Surrogate-model predictions

P on Ge's site next to interstitial Li in quartz-type GeO2 was studied in ML-estimated HSE06 (remark: shallow levels aren't counted), where its ε(+2/0) above the valence band maximum equals 3.81 eV.

Sr at a site normally held by Sn as a nearest neighbour of the Be interstitial in rutile SnO2 was studied in ML-HSE06 (remark: shallow levels aren't counted), where its +1/0 level below the conduction band minimum equals 2.35 eV.

Substitutional Be on the Si site and the Li interstitial side by side in α-quartz SiO2 was studied in estimated HSE06, where its neutral-state association energy equals 7.25 eV.

Within ML-estimated HSE06, an extra Fe atom between lattice sites and interstitial F on neighbouring sites in baddeleyite-type HfO2 (remark: shallow levels aren't counted) is found to have a 0/-1 thermodynamic level (from VBM) of 3.86 eV.

The complex formed by a substitutional Sn impurity and a vanadium interstitial defect in Si was studied in surrogate HSE06, where its binding energy of the complex ((Sn_Si-vanadium_i)^× formed from Sn_Si^× + vanadium_i^×, energy cost of separating the pair) equals 0.12 eV.

Within surrogate HSE06, a gallium vacancy paired with a manganese interstitial in β-Ga2O3 is found to have a binding energy associated with v_Ga(-2) + Mn_i(+2) → v_Ga–Mn_i(0) of 4.59 eV.

The 1NN complex of S substituting for O with one P atom in place of a host O atom in bixbyite In2O3 was studied in estimated HSE06 (remark: shallow levels aren't counted), where its transition level above valence band (+1/-1) equals 2.47 eV.

A Cu_i interstitial beside Sn on the C site in 4H-SiC was studied in surrogate HSE06, where its fixed-charge binding energy (q = +1) equals 0.37 eV.

Within ML-predicted HSE06, a vacancy of Al next to a vacancy of Al in α-Al2O3 is found to have an energy lowering upon pairing, v_Al(-2) + v_Al(-1) → v_Al–v_Al(-3) of 0.58 eV.

Within ML-estimated HSE06, the nearest-neighbour pair of the Ca_B substitutional defect and Ta at a site normally held by B in BN (F-43m) is found to have a neutral binding energy of 4.39 eV.

Interstitial Au diffusion in ZnO (P63mc) (wurtzite, charge +3) was studied in ML-r2SCAN, where its activation energy for migration equals 1.28 eV.

The +1 state of interstitially diffusing In in zinc-blende CdTe was studied in ML-estimated r2SCAN, where its activation energy for migration equals 0.9 eV.

The Ge_La-Sn_La complex in hexagonal La2O3 was studied in ML-HSE06, where its E_B (neutral) equals 1.9 eV.

Within ML-estimated HSE06, the As_N-K_i pair in wurtzite AlN is found to have a binding energy, neutral complex from neutral partners of 0.2 eV.

The Ge_Si-Ti_Si complex in HfSiO4 (I41/amd) was studied in ML-estimated HSE06, where its charge-neutral pair binding energy equals 0 eV.

Lu on Hf's site next to S on O's site in HfZrO4 (Pc) (an ordered alloy) was studied in ML-HSE06 (remark: shallow levels aren't counted), where its energy of the +3/+1 transition above the valence band top equals 1.72 eV.